Values estimated by a neural network (not simulated directly):

Compound, Symmetry, Method, Effective mass of a hole (m*_h) [mₑ]
Ba3Y3TaO19, P-3m1, ML-r2SCAN meta-GGA, 3.7
SnCeRb₂Se₄, No. 10, ML-r2SCAN+rVV10, 1.22
Co₁₀Ba₁₂O₂₇, No. 1, ML-r2SCAN+U, 20.8
Mg2SbI, P-62m, ML-r2SCAN meta-GGA, 0.82
rubidium ozonide (RbO₃), No. 14, ML-r2SCAN+U, 16.8
RbTh₂P₃O₁₂, No. 1, ML-r2SCAN meta-GGA, 7.7
lithium ammonium monofluorophosphate (NH₄LiPO₃F), No. 14, ML-r2SCAN+rVV10, 17.2
CsSrAsO4, P21/m, ML-r2SCAN+rVV10, 8.2